Machine-learning estimates, not calculations

Within surrogate HSE06, the 0 state of interstitial Co in 3C-SiC is found to have a diffusion barrier of 1.8 eV.
Within estimated HSE06, substitutional P on the Mo site and the Ca_Mo substitutional defect side by side in 2H-MoS2 (P63/mmc) is found to have a binding energy (positive if they attract) (Ca_Mo(-1) + P_Mo(-1) → Ca_Mo–P_Mo(-2)) of 0.57 eV.